According to ML-r2SCAN meta-GGA, Ti7Cu2RuAu4 (space group I4/mmm) has an estimated band gap of 0.0 eV.
According to ML-r2SCAN meta-GGA, Sr2DySb5O12 (space group P21/c) has an electron band mass of 1.1 mₑ.
At the ML-r2SCAN meta-GGA level, HfCu4Sn (space group R3) shows a modulus of elasticity in shear of 54 GPa.
At the ML-r²SCAN with HSE06's shift level, amorphous Si76La17Fe7 oxynitride with 40% N (remark: a learned potential made the glass; this method failed a lab check) shows an estimated E_g (Tauc) of 4.4 eV.